Machine-learning estimates, not calculations

[ML-predicted r²SCAN+rVV10] P63/mmc Ru(10-11) on Ia-3 AgSbF6(110) (remark: this method failed a lab check: work of separation): work of separation W_sep = 1.19 J m⁻²
[ML-predicted r²SCAN+rVV10] P2₁/m ZrTe₃ (10-1)/P4₃2₁2 Cu₂S (100) stack (remark: this method failed a lab check: work of separation): work of separation W_sep = 0.58 J m⁻²
[ML-predicted r²SCAN+rVV10] C222₁ Y₃TaO₇ (100)/P2₁/m Zn₃Mo₂O₉ (001) stack: work of separation W_sep = 1.1 J m⁻²
[ML-predicted r²SCAN+rVV10] Pm-3m VTc (111)/Pmmn TaNi₃ (001) stack: work of separation W_sep = 4.29 J m⁻²
[ML-predicted r²SCAN+rVV10] Cmc21 Cs2S3(110) on P4/nmm AgLaOS(001): work of separation W_sep = 0.55 J m⁻²
[ML-predicted r²SCAN+rVV10] Pm-3m Cu₃Au (100)/P4/nmm LaOCl (001) stack (remark: this method failed a lab check: work of separation): work of separation W_sep = 0.5 J m⁻²
[ML-predicted r²SCAN+rVV10] Pm-3m YZn(100) on Fm-3m SrCl2(111) (remark: this method failed a lab check: work of separation): work of separation W_sep = 0.48 J m⁻²
[ML-predicted r²SCAN+rVV10] P4/mmm BaNb₄O₆ (001)/R-3m AgScO₂ (01-12) stack (remark: this method failed a lab check: work of separation): work of separation W_sep = 1.02 J m⁻²
[ML-predicted r²SCAN+rVV10] Fm-3m Pb (111)/F-43m NbFeSb (110) stack (remark: this method failed a lab check: work of separation): work of separation W_sep = 1.63 J m⁻²
[ML-predicted r²SCAN+rVV10] Pm-3m TbZn(110) on Pm-3n Nb3Te(100): work of separation W_sep = 2.96 J m⁻²
[ML-predicted r²SCAN+rVV10] Fm-3m ThSe (100)/Fm-3m PbSe (110) stack (remark: this method failed a lab check: work of separation): work of separation W_sep = 0.97 J m⁻²
[ML-predicted r²SCAN+rVV10] Pm-3m MgPd (111)/I4₁md NbP (101) stack: work of separation W_sep = 2.71 J m⁻²
[ML-predicted r²SCAN+rVV10] P4/nmm Bi₂OS₂ (001)/F-43m TiCoSb (100) stack: work of separation W_sep = 2.1 J m⁻²
[ML-predicted r²SCAN+rVV10] Fd-3m YPt₂ (110)/Im-3m Ta (100) stack: work of separation W_sep = 4.39 J m⁻²
[ML-predicted r²SCAN+rVV10] C2/c Cu₆Sn₅ (110)/Cmcm NbB (001) stack: work of separation W_sep = 3.09 J m⁻²
[ML-predicted r²SCAN+rVV10] Fm-3m GeTe (110)/P-4m2 AlInAs₂ (112) [zincblende (110)] stack: work of separation W_sep = 0.77 J m⁻²
[ML-predicted r²SCAN+rVV10] TiAl (101) coating on CoSi (001) (FeSi structure) (remark: this method has passed no lab check, and failed one on pairs that react): work of separation W_sep = 3.74 J m⁻²
[ML-predicted r²SCAN+rVV10] P4/mbm Mo₃B₂ (110)/R-3m PtCoO₂ (0001) stack: work of separation W_sep = 6.67 J m⁻²
[ML-predicted r²SCAN+rVV10] P6₃/mmc Ru (0001)/P4/nmm TaMoN (001) stack: work of separation W_sep = 2.74 J m⁻²
[ML-predicted r²SCAN+rVV10] Pm-3m LiTl (110)/Cc Ga₂Se₃ (010) stack (remark: this method failed a lab check: work of separation): work of separation W_sep = 1.11 J m⁻²
[ML-predicted r²SCAN+rVV10] Fm-3m Au (110)/P6₃/mcm Zr₅Al₃C (0001) stack: work of separation W_sep = 3.78 J m⁻²
[ML-predicted r²SCAN+rVV10] Hf(0001) on Al-ended Nb2AlC(0001) (211 MAX structure) (remark: this method has passed no lab check, and failed one on pairs that react): work of separation W_sep = 3.75 J m⁻²
[ML-predicted r²SCAN+rVV10] Ga (010) coating on PtCoO₂ (11−20) (delafossite structure) (remark: this method has passed no lab check, and failed one on pairs that react): work of separation W_sep = 2.54 J m⁻²
[ML-predicted r²SCAN+rVV10] P-31m Ta2N(10-10) on Fm-3m Ac(100): work of separation W_sep = 2.92 J m⁻²